Machine-learning estimates, not calculations

{"compound": "3C-Ag(100) on a tetragonal NbPd3(001) substrate", "method": "surrogate r2SCAN+rVV10", "W_sep [J m-2]": 2.97}
{"compound": "AlB2-type ThNi2(10-10) on a fcc Cu(110) substrate", "method": "surrogate r2SCAN+rVV10", "W_sep [J m-2]": 3.86}
{"compound": "La(001)/MoSi2(110) stack", "method": "surrogate r2SCAN+rVV10", "remark": "this method has passed no lab check, and failed one on pairs that react", "W_sep [J m-2]": 2.58}
{"compound": "R-3m TlBiTe2(01-12) on P-421m BaS3(100)", "method": "surrogate r2SCAN+rVV10", "W_sep [J m-2]": 0.38}